| Formula | Space group | Method | ωp [eV] |
|---|---|---|---|
| GaPt2Cu | R-3m | ML-DFT (r2SCAN) | 6.72 |
| CaPd4Bi2 | R3m | ML-DFT (r2SCAN) | 3.76 |
| BaSr7Ti2Os2O16 | Cmmm | ML-DFT (r2SCAN) | 1.30 |
| ZrVB4 | P6/mmm | ML-DFT (r2SCAN) | 5.38 |
| MnNiIr2 | P4/mmm | ML-DFT (r2SCAN) | 5.44 |
| Sr3Zn12Si4C2 | Cmmm | ML-DFT (r2SCAN) | 3.35 |
| La9PRh2N3 | P3m1 | ML-DFT (r2SCAN) | 1.68 |
| Sr2La6Y3Ga15 | P-1 | ML-DFT (r2SCAN) | 1.82 |
| Zr2Ti5GeB2 | P4/mbm | ML-DFT (r2SCAN) | 2.49 |
| Ti4AlZn2Ni | P4/mmm | ML-DFT (r2SCAN) | 3.08 |
| Y3In2Al | P4/mmm | ML-DFT (r2SCAN) | 3.42 |
| BaCaPd10 | Pmmm | ML-DFT (r2SCAN) | 4.12 |
| ScMg2Ni | I-4m2 | ML-DFT (r2SCAN) | 4.33 |
| SrGa2AgGe | I4mm | ML-DFT (r2SCAN) | 4.59 |
| LaY2Rh2Au | Fmmm | ML-DFT (r2SCAN) | 3.55 |
| DyMnGe | Pnma | ML-DFT (r2SCAN) | 1.68 |